Machine-learning estimates, not calculations

With ML-predicted HSE06, we obtain for a H atom at an interstitial site beside As in place of one O atom in monoclinic HfO2 a binding energy (positive if they attract) (Fermi level at the conduction band's bottom) of 0.15 eV. With surrogate HSE06, we obtain for a complex of Br at a N site and a Ni_i interstitial in wurtzite GaN an energy released by the reaction Br_N(+2) + Ni_i(+2) → Br_N–Ni_i(+4) of -1.75 eV. Calculations on the Cl_O-Fe_i pair in alpha-Al2O3 in R-3c with ML-HSE06 yield an association energy for Cl_O(+1) + Fe_i(0) → Cl_O–Fe_i(+1) of 0.35 eV. With ML-predicted HSE06, we obtain for the Si interstitial next to the F interstitial in diamond cubic Si in Fd-3m a neutral complex dissociation energy of 2.1 eV.